Surrogate-model predictions

* Fm-3m Th(100) on I4/mcm CuAl2(211): surrogate r2SCAN+rVV10 separation work 2.65 J/m²
* rhombohedral Bi₂Te₃(0001) deposited on corundum-type Cr₂O₃(0001): surrogate r2SCAN+rVV10 separation work 0.45 J/m²
* Sr(111) deposited on Ta-terminated tungsten carbide-structured TaN(0001): surrogate r2SCAN+rVV10 (remark: this method has passed no lab check, and failed one on pairs that react) ideal work of separation (W_sep) 2.3 J/m²
* tetragonal MoO₂(001) deposited on orthorhombic BaCl₂(100): surrogate r2SCAN+rVV10 (remark: this method failed a lab check: work of separation) separation work 0.75 J/m²
* hexagonal GaS(0001) deposited on cubic Rb₂TeCl₆(111): surrogate r2SCAN+rVV10 separation work 0.22 J/m²
* cubic TiW(110) [bcc (110)] deposited on orthorhombic Cu₂SnTe₃(121): surrogate r2SCAN+rVV10 separation work 2.57 J/m²
* Fm-3m NbN(100) on Cc Cu2GeSe3(010): surrogate r2SCAN+rVV10 (remark: this method failed a lab check: work of separation) separation work 1.38 J/m²
* full-Heusler Co₂FeAl(110) deposited on cubic MgSe(100): surrogate r2SCAN+rVV10 (remark: this method failed a lab check: work of separation) separation work 1.01 J/m²
* cubic ZnS(111)A deposited on trigonal SnSe₂(0001): surrogate r2SCAN+rVV10 separation work 0.27 J/m²
* Os(0001) deposited on Ni₂B(101): surrogate r2SCAN+rVV10 (remark: this method has passed no lab check, and failed one on pairs that react) ideal work of separation (W_sep) 5.16 J/m²
* P63/mmc Ti2AlN(0001) on Fm-3m Rh(100): surrogate r2SCAN+rVV10 separation work 6.5 J/m²
* Sb(0001) on PtSi(011) (MnP structure): surrogate r2SCAN+rVV10 (remark: this method has passed no lab check, and failed one on pairs that react) ideal work of separation (W_sep) 0.88 J/m²
* tetragonal PdHg(111) deposited on tetragonal Nb₅Si₃(101): surrogate r2SCAN+rVV10 separation work 3.34 J/m²
* Fe(110) on CaF2(111) (fluorite structure): surrogate r2SCAN+rVV10 (remark: this method failed a lab check: a work of adhesion's change between two substrates) ideal work of separation (W_sep) 0.65 J/m²
* L12 ThRh₃(111) deposited on NaCl-type TbAs(100): surrogate r2SCAN+rVV10 separation work 2.5 J/m²
* Fm-3m Ac(110) on P41212 SiO2(100): surrogate r2SCAN+rVV10 (remark: this method failed a lab check: work of separation) separation work 2.92 J/m²
* W(110) deposited on diamond-structured C(001): surrogate r2SCAN+rVV10 (remark: this method failed its lab check) ideal work of separation (W_sep) 4.12 J/m²
* monoclinic Hf₂Te(100) deposited on tetragonal TaAs(001): surrogate r2SCAN+rVV10 separation work 3.19 J/m²
* monoclinic ZnSiO₃(100) deposited on α-B₆O(0001): surrogate r2SCAN+rVV10 separation work 2.33 J/m²
* face-centered cubic Pd(111) deposited on cubic Xe(100): surrogate r2SCAN+rVV10 (remark: this method failed a lab check: work of separation) separation work 0.29 J/m²
* hexagonal ZnS(0001)B deposited on trigonal Ge₂Sb₂Te₅(0001): surrogate r2SCAN+rVV10 separation work 0.26 J/m²
* cubic InP(100) deposited on tetragonal Ba₂SnO₄(001): surrogate r2SCAN+rVV10 separation work 0.93 J/m²
* I4/mmm ZrH2(112) on Pn-3m Ag2O(110): surrogate r2SCAN+rVV10 (remark: this method failed a lab check: work of separation) separation work 3.98 J/m²
* Pnma BaCu2S2(100) on Fm-3m CaS(100): surrogate r2SCAN+rVV10 separation work 1.07 J/m²
* bcc Cs(100) deposited on tetragonal SrNb₄O₆(001): surrogate r2SCAN+rVV10 separation work 0.68 J/m²
* trigonal Sb₂Te(0001) deposited on γ-Ni(100): surrogate r2SCAN+rVV10 separation work 2.03 J/m²
* Ir(111) deposited on ZrSi(111): surrogate r2SCAN+rVV10 (remark: this method has passed no lab check, and failed one on pairs that react) ideal work of separation (W_sep) 4.26 J/m²
* hexagonal Be(0001) deposited on cubic PbTe(100): surrogate r2SCAN+rVV10 (remark: this method failed a lab check: work of separation) separation work 0.75 J/m²
* cubic YZn(100) deposited on rhombohedral Ni₃C(11-23): surrogate r2SCAN+rVV10 separation work 4.09 J/m²
* cubic Co₂MnGa(110) deposited on tetragonal MoSi₂(001): surrogate r2SCAN+rVV10 separation work 3.79 J/m²
* tetragonal TiAl(001) deposited on orthorhombic ZrGe₂(010): surrogate r2SCAN+rVV10 separation work 4.6 J/m²
* orthorhombic V₃B₄(110) deposited on 3R-CuCrO₂(1-102): surrogate r2SCAN+rVV10 (remark: this method failed a lab check: work of separation) separation work 2.23 J/m²